Machine-learning estimates, not calculations

According to ML-HSE06, an Ag atom occupying a Hf site next to substitutional Mo on the Hf sublattice in monoclinic HfO2 (P21/c) has a reaction energy gain for Ag_Hf(-1) + Mo_Hf(+2) → Ag_Hf–Mo_Hf(+1) of 0.7 eV. At the estimated HSE06 level, Mg in place of one Al atom paired with Zn at an Al site in θ-Al2O3 shows a stabilization energy of the pair in Mg_Al(0) + Zn_Al(+1) → Mg_Al–Zn_Al(+1) of 0.3 eV. According to ML-HSE06, substitutional Si on the C site in the first coordination shell of one Ni atom in place of a host C atom in 4H-SiC (remark: shallow levels aren't counted) has a E(+2/+1) − E_VBM of 0.82 eV. At the ML-HSE06 level, Sc on Zr's site next to interstitial Cl in monoclinic ZrO2 shows a binding energy (positive if they attract) (Sc_Zr(0) + Cl_i(+2) → Sc_Zr–Cl_i(+2)) of 0.94 eV. According to ML-predicted HSE06, the Be-on-Ga substitution immediately neighbouring an extra Ga atom between lattice sites in alpha-GaN has a binding energy of the neutral pair of 5.09 eV. At the ML-r2SCAN level, Ta migration by the interstitial mechanism in SnO2 (P42/mnm) (rutile, charge +1) shows a migration enthalpy of 1.6 eV. At the estimated HSE06 level, the 1NN complex of Na substituting for Ga with an extra Li atom between lattice sites in beta-Ga2O3 shows a Fermi-level-dependent binding energy at the host's own trapped hole's level of 0.27 eV. According to ML-predicted HSE06, Au on C's site next to Sn on C's site in diamond has an equilibrium binding energy at the conduction band's bottom of 0.81 eV.